Estimated by a model fitted to DFT

Within ML-r2SCAN+rVV10, Zr(0001) on TiN(110) (rock salt structure) (remark: this method has passed no lab check, and failed one on pairs that react) is found to have an interfacial work of separation of 4.2 J/m^2.
C2/m As2Te3(001) on R-3m KNdS2(10-11) was studied in ML-r2SCAN+rVV10, where its interfacial work of separation equals 0.4 J/m^2.
Within ML-r2SCAN+rVV10, cubic K(110)/orthorhombic ZrGe2(021) is found to have an interfacial work of separation of 1.1 J/m^2.
Within ML-r2SCAN+rVV10, Pm-3m YbIn(111) on Fm-3m Pb(100) is found to have an interfacial work of separation of 1.3 J/m^2.
cubic Ni3Si(111)/cubic CuI(111)A was studied in ML-r2SCAN+rVV10 (remark: this method failed a lab check: work of separation), where its interfacial work of separation equals 1.1 J/m^2.
rhombohedral RbLaO2(0001)/hexagonal BaAgP(0001) was studied in ML-r2SCAN+rVV10, where its interfacial work of separation equals 1.1 J/m^2.
Within ML-r2SCAN+rVV10, Im-3m Cr(100) on Pm-3n Cr3Si(110) is found to have an interfacial work of separation of 4.7 J/m^2.
cubic HfIr3(100)/tetragonal BaTiO3(110) was studied in ML-r2SCAN+rVV10 (remark: this method failed a lab check: work of separation), where its interfacial work of separation equals 2 J/m^2.
the Zn(0001)/RhSi(001) (FeSi structure) interface was studied in ML-r2SCAN+rVV10 (remark: this method has passed no lab check, and failed one on pairs that react), where its interfacial work of separation equals 1.8 J/m^2.
cubic Ti3InN(100)/trigonal PtS2(0001) was studied in ML-r2SCAN+rVV10 (remark: this method failed a lab check: work of separation), where its interfacial work of separation equals 2.3 J/m^2.
cubic Nb3Te(100)/cubic LaMg3(100) was studied in ML-r2SCAN+rVV10, where its interfacial work of separation equals 2.6 J/m^2.
Within ML-r2SCAN+rVV10, cubic La2O3(110)/cubic PbF2(110) is found to have an interfacial work of separation of 1.4 J/m^2.
Within ML-r2SCAN+rVV10, trigonal ZrTe2(0001)/tetragonal ZrSiS(001) is found to have an interfacial work of separation of 0.3 J/m^2.
Within ML-r2SCAN+rVV10, cubic Bi2Ir2O7(100)/monoclinic YNbO4(010) (remark: this method failed a lab check: work of separation) is found to have an interfacial work of separation of 0.9 J/m^2.
rhombohedral Y2C(0001)/cubic TiIr3(110) was studied in ML-r2SCAN+rVV10, where its interfacial work of separation equals 3.8 J/m^2.
Within ML-r2SCAN+rVV10, cubic La2Sn2O7(100)/cubic Ar(100) is found to have an interfacial work of separation of 0.2 J/m^2.
rhombohedral PtCoO2(0001)/hexagonal Ti(10-11) was studied in ML-r2SCAN+rVV10, where its interfacial work of separation equals 8 J/m^2.
Within ML-r2SCAN+rVV10, hexagonal AlTi4N3(0001)/trigonal Co2AlSi2(0001) is found to have an interfacial work of separation of 4.6 J/m^2.
Within ML-r2SCAN+rVV10, hexagonal Zn(0001)/orthorhombic Si2N2O(110) (remark: this method failed a lab check: work of separation) is found to have an interfacial work of separation of 1.3 J/m^2.
Within ML-r2SCAN+rVV10, R-3 BiI3(0001) on Cmc21 Bi2SiO5(100) is found to have an interfacial work of separation of 0.3 J/m^2.
Within ML-r2SCAN+rVV10, Fd-3m NdPt2(100) on Pm-3m ErMg(100) is found to have an interfacial work of separation of 3.7 J/m^2.
the Ce(111)/LaGaO3(120) (orthorhombic perovskite structure) interface was studied in ML-r2SCAN+rVV10 (remark: this method failed a lab check: a work of adhesion's change between two substrates), where its interfacial work of separation equals 2.5 J/m^2.
Within ML-r2SCAN+rVV10, tetragonal NbP(103)/cubic Co(100) is found to have an interfacial work of separation of 3.7 J/m^2.
Within ML-r2SCAN+rVV10, the V(110)/AlPO4(10−12) (berlinite structure) interface (remark: this method failed a lab check: a work of adhesion's change between two substrates) is found to have an interfacial work of separation of 1.9 J/m^2.